These calculated values have been blurred a little, so none is exact

Task: estimate the approximate HSE06 result for the (C(P) + V(In)) complex in ZB InP (remark: C_P–v_In(+3) can rearrange into a lower defect; C_P–v_In(+1) can rearrange into a lower defect; C_P–v_In can rearrange into a lower defect).
Answer: transition level above valence band (+3/+1) 0.24 eV

Task: estimate the approximate HSE06 result for the (Ca(Zr) + Sc(Zr)) complex in monoclinic ZrO2 (remark: the host may rearrange around Ca_Zr–Sc_Zr(-1)).
Answer: transition level above valence band (-1/-3) 1.17 eV

Q: What does approximate HSE06 give for the (Au(Si) + Se(Si)) complex in diamond cubic Si (space group #227)?
A: The transition level above valence band (0/-1) is 1.08 eV.

Task: estimate the approximate HSE06 result for Ga on As's site next to Sn on Ga's site in zinc-blende GaAs (space group F-43m) (remark: Ga_As–Sn_Ga(0) can rearrange into a lower defect; Ga_As–Sn_Ga(-1) can rearrange into a lower defect).
Answer: transition level above valence band (0/-1) 0.09 eV

Q: What does approximate HSE06 give for the (Re(W) + V(W)) complex in tungstenite (WS2) (space group #194)?
A: The transition level above valence band (0/-1) is -0.12 eV.

Q: What does approximate HSE06 give for V(Zn) in monoclinic ZnGaInO4 (space group #10) (long-range-ordered alloy) (remark: the host may rearrange around v_Zn(+1); a lower state of v_Zn(+1) may be missing)?
A: The transition level above valence band (+1/-2) is 0.9 eV.

Q: What does approximate HSE06 give for the (C(Si) + O(i)) complex in 4H-SiC (remark: C_Si–O_i(+3) can rearrange into a lower defect; the host may rearrange around C_Si–O_i(+3); C_Si–O_i(+1) can rearrange into a lower defect; C_Si–O_i can rearrange into a lower defect)?
A: The transition level above valence band (+3/+1) is 0.17 eV.

Task: estimate the approximate HSE06 result for N on Se's site next to O on Se's site in 2H-WSe2 (space group P63/mmc) (remark: N_Se–O_Se(+1) has its parts in two layers; at or just beyond a band edge in HSE06).
Answer: transition level above valence band (+1/0) 0.29 eV

Task: estimate the approximate HSE06 result for In on Cd's site next to a vacancy of Te in zinc-blende CdTe (space group F-43m).
Answer: transition level above valence band (+3/+1) -0.09 eV

Task: estimate the approximate HSE06 result for the (C(Si) + K(i)) complex in low quartz (SiO2).
Answer: transition level above valence band (+2/+1) 0.54 eV

Q: What does approximate HSE06 give for the (Y(Al) + O(i)) complex in alpha-Al2O3 (space group #167)?
A: The transition level above valence band (+2/+1) is 0.19 eV.

Q: What does approximate HSE06 give for the (P(Si) + Ti(Hf)) complex in zircon-type HfSiO4?
A: The transition level above valence band (0/-1) is 6 eV.

Task: estimate the approximate HSE06 result for the (Be(C) + Sn(C)) complex in diamond (C).
Answer: transition level above valence band (+1/0) 0.25 eV

Task: estimate the approximate HSE06 result for the (V(Zr) + H(i)) complex in zircon-type ZrSiO4 (remark: the host may rearrange around v_Zr–H_i(+2); a lower state of v_Zr–H_i(+2) may be missing; the host may rearrange around v_Zr–H_i(+1)).
Answer: transition level above valence band (+2/+1) 1.05 eV

Task: estimate the approximate HSE06 result for B on N's site next to C on N's site in h-BN (space group P63/mmc).
Answer: transition level above valence band (-1/-2) 4.26 eV

Q: What does approximate HSE06 give for the (F(O) + V(Ge)) complex in rutile GeO2 (space group #136) (remark: F_O–v_Ge(+2) can rearrange into a lower defect; the host may rearrange around F_O–v_Ge(+2); a lower state of F_O–v_Ge(+2) may be missing; F_O–v_Ge(+1) can rearrange into a lower defect; the host may rearrange around F_O–v_Ge(+1); F_O–v_Ge can rearrange into a lower defect)?
A: The transition level above valence band (+2/+1) is 0.49 eV.

Task: estimate the approximate HSE06 result for the (Sc(Hf) + Ti(Hf)) complex in monoclinic ZrHfO4 (space group #7) (long-range-ordered alloy) (remark: the host may rearrange around Sc_Hf–Ti_Hf(+1)).
Answer: transition level above valence band (+1/0) 0.45 eV

Q: What does approximate HSE06 give for the (N(O) + H(i)) complex in rock-salt MgO?
A: The transition level above valence band (+1/0) is 1.05 eV.

Task: estimate the approximate HSE06 result for O on N's site next to O on N's site in Si2N2O (space group Cmc21) (remark: the host may rearrange around O_N–O_N(0); the host may rearrange around O_N–O_N(-1)).
Answer: transition level above valence band (0/-1) 5.18 eV

Q: What does approximate HSE06 give for Ti on Al's site next to Y on Al's site in wurtzite AlN (space group P63mc)?
A: The transition level above valence band (0/-1) is 4.49 eV.

Task: estimate the approximate HSE06 result for W on Hf's site next to a vacancy of Hf in monoclinic HfO2 (space group P21/c) (remark: the host may rearrange around W_Hf–v_Hf(+1); W_Hf–v_Hf can rearrange into a lower defect).
Answer: transition level above valence band (+1/-2) 1.25 eV

Task: estimate the approximate HSE06 result for the (Al(In) + Al(In)) complex in c-In2O3.
Answer: transition level above valence band (+1/0) 0.52 eV

Task: estimate the approximate HSE06 result for In on Sn's site in rutile SnO2 (space group P42/mnm).
Answer: transition level above valence band (0/-1) 0.32 eV

Task: estimate the approximate HSE06 result for F on N's site next to Mg on Ga's site in wurtzite GaN (space group P63mc).
Answer: transition level above valence band (+1/-1) 3.62 eV

Q: What does approximate HSE06 give for the (Li(Zn) + V(Zn)) complex in wurtzite ZnO (remark: Li_Zn–v_Zn(+1) can rearrange into a lower defect)?
A: The transition level above valence band (+1/0) is 0.61 eV.

Task: estimate the approximate HSE06 result for the (C(O) + Ti(Ga)) complex in beta-Ga2O3.
Answer: transition level above valence band (+1/-1) 3.72 eV

Q: What does approximate HSE06 give for the (V(Te) + H(i)) complex in cubic ZnTe (space group #216) (remark: the host may rearrange around v_Te–H_i(-1); v_Te–H_i can rearrange into a lower defect)?
A: The transition level above valence band (+1/-1) is 1.72 eV.

Q: What does approximate HSE06 give for the (B(Si) + C(Si)) complex in β-Si3N4 (space group #176) (remark: some electrons of B_Si–C_Si(-4) may be the host's own; B_Si–C_Si(-4) may not be converged)?
A: The transition level above valence band (-3/-4) is 4.72 eV.